At the ML-r2SCAN level, the (010) surface of Cu8Si6Ge3Ir3Pd4 in Amm2 shows an electron work function of 4.77 eV.
According to an ML model of the study of adsorption in HSE06 (starting from r²SCAN's structures), a La₃NiRu(021) slab in Pmmn has a hybrid-DFT (HSE06) adsorption energy for *S of -3.33 eV.
At the ML-HSE06+SOC level, the interface of In₀.₁₂₅Ga₀.₈₇₅As₀.₆₂₅P₀.₃₇₅ with InAlP (In content 37.5%) grown on InP(001) (remark: this method failed a lab check) shows a band offset CBM(In₀.₃₇₅Al₀.₆₂₅P) − CBM(In₀.₁₂₅Ga₀.₈₇₅As₀.₆₂₅P₀.₃₇₅) of 0.24 eV.
At the ML-r²SCAN+rVV10 with HSE06 band edges level, a film of Pbam PbZrO₃(100) on Pm3̄m Ca₃BiN(110) shows a band offset VBM(PbZrO₃) − VBM(Ca₃BiN) of -2.63 eV.